# Neural-network predictions for known or invented materials

Task: estimate the ML-G0W0 with spin-orbit coupling result for Bi6Se3S2 in P63mc, No. 186.
Answer: estimated electronic band gap 0.1 eV

Task: estimate the ML-r2SCAN+rVV10 with HSE06 band edges result for Pd (001)/AlN (11−20) (wurtzite structure).
Answer: n-type Schottky barrier 3.5 eV

Task: estimate the ML-r2SCAN+rVV10 result for RbLaS2 (10-14) (R-3m)/BN (110) (F-43m) (remark: this method failed a lab check).
Answer: W_sep 0.5 J m-2

Q: What does ML-HSE give for H in an interstitial position in Bi10Mo3O24 in C2, No. 5 (remark: further charges may be stable)?
A: The charge-state transition level (0/-) referenced to the VBM is 3.3 eV.